Surrogate-model predictions (not calculations)

When a film of Co2FeGa(110) [Fm-3m] on TbHg(100) [Pm-3m] is calculated with ML-r²SCAN+rVV10 (remark: this method failed a lab check), the work of separation is 3.2 J/m².

We ran ML-r²SCAN+rVV10 on Ta2Se/BiOBr monolayer and found that its unrelaxed work of separation is 0.3 J/m².

When Ba3V2O8(01-12) [R-3m] grown on BiO2(100) [C2/c] is calculated with ML-r²SCAN+rVV10 with HSE06 band edges, the valence offset (film less substrate) is -0.5 eV.

We ran ML-DFT-HSE06 on BiK2SbS4 (P2_1, no. 4) and found that its predicted band gap is 2.3 eV.

We ran ML-r²SCAN+rVV10 on a film of CdS(100) [F-43m] on PtSi(011) [Pnma] (remark: this method failed a lab check) and found that its work of separation is 1.5 J/m².

When the Zn0.6875Cd0.3125Se–Zn0.125Mg0.875S0.3125Se0.6875 heterointerface on Zn0.75Cd0.25Se(001) is calculated with ML-HSE06 + spin-orbit coupling (remark: this method failed a lab check), the electron barrier from the first layer into the second is 0.7 eV.

We ran ML-r²SCAN+rVV10 on a Th2GeSe6(100) slab (P1, no. 1) and found that its ionization potential is 5.8 eV.

We ran ML-r²SCAN+rVV10 on CaI2 (Cm, no. 8) (absolute temperature 300 K) and found that its isotopically pure lattice thermal conductivity is 1.1 W/(m K).